Machine-learning estimates, not calculations

compound; space group; case; theory; remark; result
cubic elemental tantalum (Ta); Im-3m, #229; migration of the Cl_Ta–V_Ta pair, bcc; surrogate r2SCAN; -; migration barrier 1.19 eV
anatase titanium(IV) oxide; -; vanadium in an interstitial position complexed with H in an interstitial position; surrogate HSE06; -; pairing energy (positive = bound) for (Hᵢ-vanadiumᵢ)•••• formed from Hᵢ• + vanadiumᵢ••• -0.11 eV
diamond cubic elemental silicon; Fd-3m, #227; H–Co defect pair (Hᵢ–Coᵢ); ML-predicted HSE06; shallow levels aren't counted; (2+/0) level relative to the valence band maximum 0.06 eV
HfZrO4; Pc; La on Zr's site next to interstitial Mn, an ordered alloy; ML-predicted HSE06; shallow levels aren't counted; (2+/+) level relative to the valence band maximum 2.3 eV
diamond-cubic germanium; -; Li–S defect pair (Liᵢ–S_Ge); ML-estimated HSE06; -; pairing energy (positive = bound) for Fermi level at the conduction band minimum 0.65 eV
ZB indium monophosphide; -; F–B defect pair (F_P–B_In); ML-estimated HSE06; -; pairing energy (positive = bound) for Fermi level at the conduction band minimum 0.7 eV
α-beryllium monoxide; -; Cr–Ca defect pair (Crᵢ–Ca_Be); ML-predicted HSE06; shallow levels aren't counted; (2+/+) level relative to the valence band maximum 3.86 eV
InGaZnO4; P2/m; Ta on Ga's site next to interstitial N, an ordered alloy; estimated HSE06; shallow levels aren't counted; (3+/2+) level's depth below the conduction band minimum 2.13 eV
β-Ga2O3; C2/m; Mo on Ga's site next to Zn on Ga's site; estimated HSE06; shallow levels aren't counted; acceptor ionization energy (0/-) 3.6 eV
cuprite red copper oxide; -; Ni–Ni defect pair (Niᵢ–Niᵢ); estimated HSE06; shallow levels aren't counted; (+/0) level relative to the valence band maximum 0.85 eV
rutile GeO2; P42/mnm; Nb on Ge's site next to Sr on Ge's site; surrogate HSE06; -; pairing energy (positive = bound) for (Nb_Ge-Sr_Ge)•• formed from Nb_Ge• + Sr_Ge• 0.2 eV
c-boron nitride; -; vanadium in an interstitial position complexed with H in an interstitial position; estimated HSE06; -; pairing energy (positive = bound) for Fermi level at the conduction band minimum 1.19 eV
cubic diindium trioxide; -; Mn–H defect pair (Mnᵢ–Hᵢ); surrogate HSE06; shallow levels aren't counted; (4+/3+) level relative to the valence band maximum 0.94 eV
hexagonal gallium mononitride (GaN); P6₃mc, #186; interstitial As (Asᵢ) diffusion, wurtzite, singly positive; ML-predicted r2SCAN; -; migration barrier 0.96 eV
4H-carborundum; -; Sn–N defect pair (Sn_Si–N_C); ML-HSE06; -; pairing energy (positive = bound) for neutral defects 0.26 eV
CaF2; Fm-3m; W on Ca's site next to interstitial Na; surrogate HSE06; shallow levels aren't counted; acceptor ionization energy (0/-) 8.19 eV
monoclinic HfO2; P21/c; Ti on Hf's site next to interstitial Cu; ML-predicted HSE06; -; pairing energy (positive = bound) for (Ti_Hf-Cuᵢ)× formed from Ti_Hf′ + Cuᵢ• 0.8 eV
Si2N2O; Cmc21; C on O's site next to Zr on Si's site; estimated HSE06; -; pairing energy (positive = bound) for (C_O-Zr_Si)′ formed from C_O′ + Zr_Si× -0.01 eV
sapphire (aluminum(III) oxide); -; vanadium in an interstitial position complexed with a substitutional Mg impurity at the Al site; ML-predicted HSE06; -; pairing energy (positive = bound) for (Mg_Al-vanadiumᵢ)•• formed from Mg_Al′ + vanadiumᵢ••• 1.68 eV
β-Si3N4; P63/m; Sn on Si's site next to Y on Si's site; estimated HSE06; shallow levels aren't counted; (+/0) level relative to the valence band maximum 0.28 eV
zircon (ZrSiO₄); -; vacancy–Sn defect pair (V_O–Sn_Si); surrogate HSE06; shallow levels aren't counted; (-/2-) level relative to the valence band maximum 5.66 eV
molybdenite (moly disulfide); P6₃/mmc, #194; Ti–Si defect pair (Ti_Mo–Si_Mo); ML-estimated HSE06; shallow levels aren't counted; (0/-) level's depth below the conduction band minimum 1.38 eV
SnO; P4/nmm; C migration by the interstitial mechanism, tetragonal, charge 0; estimated r2SCAN; -; migration barrier 1.29 eV
zinc-blende gallium monoarsenide; -; Nb–C defect pair (Nb_Ga–C_As); ML-HSE06; -; pairing energy (positive = bound) for Fermi level at the valence band maximum 0.63 eV